amorphous Hf0.9Al0.1O1.95 on top of MoS2 monolayer was studied in ML-r2SCAN with hybrid band edges (remark: a learned potential made the glass; this method failed a lab check), where its conduction band offset (CBO, the insulator minus the semiconductor) equals 2.35 eV.

Within ML-r2SCAN with hybrid band edges, amorphous TiN0.36O1.45 on top of Si (remark: a learned potential made the glass; this method failed a lab check) is found to have a conduction band offset (CBO, the insulator minus the semiconductor) of -0.14 eV.

amorphous Sc0.7Mg0.3O1.35 on top of WSe2 monolayer was studied in ML-r2SCAN with hybrid band edges (remark: a learned potential made the glass; this method failed a lab check), where its conduction band offset (CBO, the insulator minus the semiconductor) equals 2.36 eV.

amorphous TaN0.65O1.52 on top of Si was studied in ML-r2SCAN with hybrid band edges (remark: a learned potential made the glass; this method failed a lab check), where its conduction band offset (CBO, the insulator minus the semiconductor) equals 0.21 eV.

Within ML-r2SCAN with hybrid band edges, amorphous Y0.5Ge0.5O0.39N0.91 on GaN (remark: a learned potential made the glass; this method failed a lab check) is found to have a conduction band offset (CBO, the insulator minus the semiconductor) of 0.60 eV.

Within ML-r2SCAN with hybrid band edges, amorphous Ta0.7Ga0.3O2.2 on InSb (remark: a learned potential made the glass; this method failed a lab check) is found to have a conduction band offset (CBO, the insulator minus the semiconductor) of 2.57 eV.

Within ML-r2SCAN with hybrid band edges, amorphous Sm2Mg2O5 on top of Si (remark: a learned potential made the glass; this method failed a lab check; 4f levels left out) is found to have a conduction band offset (CBO, the insulator minus the semiconductor) of 1.60 eV.

Within ML-r2SCAN with hybrid band edges, amorphous Ta0.9In0.1O2.4 on top of WS2 monolayer (remark: a learned potential made the glass; this method failed a lab check) is found to have a conduction band offset (CBO, the insulator minus the semiconductor) of 0.67 eV.

Within ML-r2SCAN with hybrid band edges, amorphous Pr0.7Hf0.3O1.65 on top of GaN (remark: a learned potential made the glass; this method failed a lab check; 4f levels left out) is found to have a conduction band offset (CBO, the insulator minus the semiconductor) of 1.66 eV.

amorphous Ge0.9Tb0.1O1.05 on top of 4H-SiC was studied in ML-r2SCAN with hybrid band edges (remark: a learned potential made the glass; this method failed a lab check; 4f levels left out), where its conduction band offset (CBO, the insulator minus the semiconductor) equals -0.15 eV.

amorphous Si0.9B0.1O0.43N1.01 on top of GaN was studied in ML-r2SCAN with hybrid band edges (remark: a learned potential made the glass; this method failed a lab check), where its conduction band offset (CBO, the insulator minus the semiconductor) equals 2.76 eV.

amorphous Ge0.6Hf0.4O1.22N0.52 on top of GaN was studied in ML-r2SCAN with hybrid band edges (remark: a learned potential made the glass; this method failed a lab check), where its conduction band offset (CBO, the insulator minus the semiconductor) equals 1.13 eV.